A fitted model's guesses for possibly hypothetical materials (not calculations):

| Formula | Functional | Remark | Work of separation [J/m²] |
|---|---|---|---|
| cubic BaZrO₃ (100) grown on rock-salt NaI (100) | ML-r2SCAN+rVV10 | this method failed a lab check | 0.7 |
| P4/mbm Ta3B2(100) on C2/m TiO(20-1) | ML-r2SCAN+rVV10 | this method failed a lab check | 3.5 |
| P63/mmc MnBi(10-10) on R-3m KErS2(0001), fit 4 | ML-r2SCAN+rVV10 | this method failed a lab check | 0.3 |
| I4/mmm Gd2BiO2(001) on I-42m Zr3GeO8(001) | ML-r2SCAN+rVV10 | this method failed a lab check | 2.5 |
| SiO₂ (001) (I-42d) grown on TiO₂ (101) (P4₂/mnm) | ML-r2SCAN+rVV10 | this method failed a lab check | 2.6 |
| rhombohedral Ti₈C₅ (01-12) grown on orthorhombic La₃TaO₇ (001) | ML-r2SCAN+rVV10 | this method failed a lab check | 2.1 |
| rhombohedral Ca₂PI (10-11) grown on mullite-type Bi₂Al₄O₉ (001) | ML-r2SCAN+rVV10 | this method failed a lab check | 0.7 |
| hexagonal NbN (10-10) grown on orthorhombic AgCuS (100), lattice match 3 | ML-r2SCAN+rVV10 | this method failed a lab check | 0.8 |